Machine-learning estimates, not calculations

crystal; theory; remark; work of separation per unit area [J m⁻²]
Pm-3m TiRu(100) on R-3m KPrS2(10-14); estimated r2SCAN+rVV10; this method failed a lab check: work of separation; 1.8
LiTa3O8(110) (C2/c) deposited on CdAs2O6(10-10) (P-31m); estimated r2SCAN+rVV10; -; 0.8
Ta2C(0001) (P-3m1) deposited on Na2Se(110) (Fm-3m); estimated r2SCAN+rVV10; this method failed a lab check: work of separation; 1.3
PdTe(10-10) (P63/mmc) deposited on La2O3(110) (Ia-3); estimated r2SCAN+rVV10; this method failed a lab check: work of separation; 0.8
ScAs(100) (Fm-3m) deposited on NiSb(10-11) (P63/mmc); estimated r2SCAN+rVV10; -; 1.7
RhTe(10-10) (P63/mmc) deposited on Pt2Ge(10-11) (P-62m); estimated r2SCAN+rVV10; -; 1.6
Ti3AlN(100) (Pm-3m) deposited on TiNiSn(110) (F-43m); estimated r2SCAN+rVV10; this method failed a lab check: work of separation; 3
Er(0001) (P63/mmc) deposited on Ti3SiC2(0001) (P63/mmc); estimated r2SCAN+rVV10; -; 4.1